Machine-learning estimates, not calculations

compound	functional	remark	work of separation [J/m²]
Ti3AlC (111)/CaMg2As2 (0001) stack	ML-estimated r2SCAN+rVV10	this method failed a lab check: work of separation	1.51
Pd2Si (11−21)/Cd (0001) interface	ML-estimated r2SCAN+rVV10	this method has passed no lab check, and failed one on pairs that react	1.78
FeNi3 (111)/ScNi2 (111) stack	ML-estimated r2SCAN+rVV10	-	4.7
Al (111)/ScAlN2 (110) [wurtzite (10-10)] stack	ML-estimated r2SCAN+rVV10	this method failed a lab check: work of separation	1.83
R-3m Pt3Te4(0001) on P6/mmm YSi2(10-10)	ML-estimated r2SCAN+rVV10	-	0.57
MgBr2 (0001)/Gd3BiO3 (20-1) stack	ML-estimated r2SCAN+rVV10	-	0.73
Pm-3m ZrRh3(100) on P42/mnm GeO2(100)	ML-estimated r2SCAN+rVV10	this method failed a lab check: work of separation	2.39
LiI (110)/SnF4 (001) stack	ML-estimated r2SCAN+rVV10	-	0.29